Rough figures, taken from calculations and perturbed at random.

System: the Mo(Tl) alloy at 400 K; functional: approximate DFT-r2SCAN; segregation energy at the deepest site: about -1.91 eV.
Checked the approximate DFT-r2SCAN segregation energy (from the interior of Si0.5Ge0.5) for B_Ge or B_Si at the Si0.5Ge0.5/Si(001) interface (1.69×10¹⁴ per cm²) (remark: the alloy is an ordered stand-in) and got 0.09 eV.
Density functional theory with approximate DFT-r2SCAN puts the transition level above valence band (0/-1) for Sc on Zr's site next to Si on Zr's site in monoclinic ZrO2 (P21/c) at 0.6 eV.
For S_Ge or S_Si at the Si0.5Ge0.5/Si(110) interface (1.19×10¹⁴ per cm²) (remark: the alloy is an ordered stand-in), the segregation energy (from the interior of Si0.5Ge0.5) expected from approximate DFT-HSE06 is 0.02 eV.
Within the approximate dielectric-dependent hybrid+SOC approximation, the hole barrier from the first layer into the second for the LaAlO3/CaTiO3 heterojunction grown on CaTiO3(001) takes the value -0.1 eV.
Note on the junction between the In0.5Ga0.5P layer and the underlying (001)-oriented GaAs: conduction band offset (In0.5Ga0.5P less GaAs) with approximate DFT-r2SCAN is 0.19 eV.
What does approximate r2SCAN+rVV10 with HSE06 band edges give for the electron barrier of Hf (0001) [P63/mmc]/Sc2O2S (0001) [P63/mmc] (remark: this method failed a lab check: a barrier's change between two metals on one substrate)? 0.1 eV.
For the transition level above valence band (+1/0) for a complex of Al on the Ga site and B on the Ga site in α-GaN, the approximate DFT-HSE06 value is 0.14 eV.
The binding energy (positive if they attract) (between neutral defects) obtained with approximate DFT-HSE06 for Ti on Zr's site next to interstitial F in monoclinic ZrO2 (P21/c) (remark: the host may rearrange around Ti_Zr–F_i(0); Ti_Zr–F_i can rearrange into a lower defect; the host may rearrange around F_i(0); F_i can rearrange into a lower defect) is 0.31 eV.
[approximate DFT-r2SCAN] The lowest energy found relative to the nearest pair (charge 0, 3.3 Å apart) for a complex of C on the N site and P on the Si site in beta-Si3N4 is about 0.76 eV.
In the approximate DFT-r2SCAN description of Sn in place of Ge or Si at the interface of Si0.5Ge0.5 on Si(001) (1.69×10¹⁴ per cm²) (remark: the alloy is an ordered stand-in), the shift of the band offsets (Si0.5Ge0.5 less Si) is 0.0 eV.
Method: approximate DFT-r2SCAN; property: upper bound on the migration barrier (within the (0 1 0) plane); structure: Fe migration by the interstitial mechanism in HfZrO4 (Pc, ordered ferroelectric, charge 0, unpaired electrons: 2); value: about 2.1 eV.
In this work, the valence offset (film less substrate) for SnO2 (110) [P42/mnm] grown on ScAlCO (01-12) [R-3m] at the approximate r2SCAN+rVV10 with HSE06 band edges level is about -3.39 eV.
Modelling a complex of S on the O site and an O self-interstitial in m-HfO2 (remark: S_O–O_i(+6) has rearranged away from the named sites; S_O–O_i(+6) may not be converged) with approximate DFT-HSE06, one finds that the metastable transition level above valence band (+6/+5) is about 2.05 eV.
Entry for H in Ni at 550 K: approximate DFT-r2SCAN segregation energy at the deepest site = about -0.32 eV.
